Machine-learning estimates, not calculations

[ML-predicted hybrid DFT (HSE06)] HfZrO4 (HZO) in #7, Be–Ca defect pair (Be_Hf–Ca_Hf), alloy in an ordered configuration (remark: shallow levels aren't counted): (0/-) level's depth below the conduction band minimum = 4.28 eV
[ML-estimated hybrid DFT (HSE06)] m-zirconia, Ge–N defect pair (Ge_Zr–N_i) (remark: shallow levels aren't counted): (3+/2+) level's depth below the conduction band minimum = 3.85 eV
[estimated hybrid DFT (HSE06)] MgO (magnesium oxide) in #225, Ti–Be defect pair (Ti_Mg–Be_i) (remark: shallow levels aren't counted): (4+/3+) level's depth below the conduction band minimum = 4.29 eV
[ML-estimated hybrid DFT (HSE06)] 4H-SiC in P63mc, P on Si's site next to interstitial Cr (remark: shallow levels aren't counted): (2+/+) level's depth below the conduction band minimum = 1.43 eV
[ML-estimated hybrid DFT (HSE06)] rhombohedral LaAlO3 in R-3c, Ge on La's site next to a vacancy of O (remark: shallow levels aren't counted): (0/-) level's depth below the conduction band minimum = 1.43 eV
[surrogate hybrid DFT (HSE06)] β-silicon nitride, nitrogen divacancy (V_N–V_N) (remark: shallow levels aren't counted): (-/2-) level's depth below the conduction band minimum = 2.3 eV
[ML-hybrid DFT (HSE06)] cuprite cuprous oxide, Na–Co defect pair (Na_Cu–Co_i) (remark: shallow levels aren't counted): (+/0) level's depth below the conduction band minimum = 0.52 eV
[ML-estimated hybrid DFT (HSE06)] cassiterite (tin dioxide), Co–Cr defect pair (Co_i–Cr_i) (remark: shallow levels aren't counted): (+/0) level's depth below the conduction band minimum = 0 eV
[ML-estimated hybrid DFT (HSE06)] alpha-gallium nitride, La–Be defect pair (La_Ga–Be_i) (remark: shallow levels aren't counted): (+/0) level's depth below the conduction band minimum = 0.01 eV
[surrogate hybrid DFT (HSE06)] zincblende gallium phosphide, Te–Mn defect pair (Te_P–Mn_i) (remark: shallow levels aren't counted): (+/0) level's depth below the conduction band minimum = 0.43 eV
[ML-hybrid DFT (HSE06)] monoclinic HfO2 in P21/c, Ba on Hf's site next to Li on Hf's site (remark: shallow levels aren't counted): (0/-) level's depth below the conduction band minimum = 4.71 eV
[surrogate hybrid DFT (HSE06)] monoclinic gallium oxide, Sn–Na defect pair (Sn_Ga–Na_i) (remark: shallow levels aren't counted): (2+/0) level's depth below the conduction band minimum = 0.05 eV